Properties predicted by machine learning for possibly hypothetical materials (not first-principles results).

We ran ML-DFT-HSE06 on Sr4FrB3N6 (P2_1/c, No. 14) and found that its estimated band gap is 3.19 eV. When AlMg2AgTeS3 (Pmn2_1, No. 31) is calculated with ML-DFT-HSE06, the estimated band gap is 3.12 eV. We ran ML-DFT-HSE06 on K4Ra8SbAs3O4 (Pm) and found that its estimated band gap is 1.37 eV. When Mg2TeCl2 (P-3m1) is calculated with ML-DFT-HSE06, the estimated band gap is 2.78 eV.